A fitted model's guesses for real and hypothetical materials.

According to ML-DFT (r2SCAN), PtBi deposited on GaP(100) has an interface energy of 0.67 J/m².

According to ML-DFT (r2SCAN), amorphous 60Ta$_2$O$_5$·40B$_2$O$_3$ (remark: a learned potential made the glass) has a static dielectric constant of 12.3.

According to an ML model of the study of adsorption in HSE06+D4 (starting from r2SCAN's structures), a Lu$_2$Ni$_2$Al(110) slab (#71) has an adsorption energy of S by HSE06+D4 of -3.11 eV.

According to ML-DFT (r2SCAN), amorphous Co74Si18Zr8 (remark: a learned potential made the glass) has a density of 7.88 g/cm³.